Within ML-r²SCAN, largely disordered MgTl on a HfO2 substrate, with 4.5 interfacial O atoms per nm² (remark: a learned potential made the glass; this method failed a lab check) is found to have an effective work function of 3.84 eV.
Within ML-r²SCAN, WZr on amorphous HfO2 with 2 O/nm² between them (remark: a learned potential made the glass; this method failed a lab check) is found to have an effective work function of 3.65 eV.
HfLa on a ZrO2 substrate was studied in ML-r²SCAN (remark: a learned potential made the glass; this method failed a lab check), where its effective work function equals 3.58 eV.
AuIr on amorphous ZrO2 with 4.5 O/nm² between them was studied in ML-r²SCAN (remark: a learned potential made the glass; this method failed a lab check), where its effective work function equals 5.73 eV.
Within ML-r²SCAN, Tc3Ta on amorphous HfO2 (remark: a learned potential made the glass; this method failed a lab check) is found to have an effective work function of 3.98 eV.
crystalline MoNbC2 on a HfSiO4 substrate was studied in ML-r²SCAN (remark: a learned potential made the glass; this method failed a lab check), where its effective work function equals 4.51 eV.
crystalline Ti3TaN4 on a SiO2 substrate was studied in ML-r²SCAN (remark: a learned potential made the glass; this method failed a lab check), where its effective work function equals 3.48 eV.
Within ML-r²SCAN, crystalline Hf3NbN4 on a ZrO2 substrate (remark: a learned potential made the glass; this method failed a lab check) is found to have an effective work function of 3.48 eV.
Ba3Mo on a HfSiO4 substrate was studied in ML-r²SCAN (remark: a learned potential made the glass; this method failed a lab check), where its effective work function equals 3.61 eV.
Within ML-r²SCAN, AlLa on an Al2O3 substrate (remark: a learned potential made the glass; this method failed a lab check) is found to have an effective work function of 3.37 eV.
Ir3V on an Al2O3 substrate was studied in ML-r²SCAN (remark: a learned potential made the glass; this method failed a lab check), where its effective work function equals 4.76 eV.
Within ML-r²SCAN, crystalline PtBaN2 on amorphous Al2O3 with 4.5 O/nm² between them (remark: a learned potential made the glass; this method failed a lab check) is found to have an effective work function of 4.36 eV.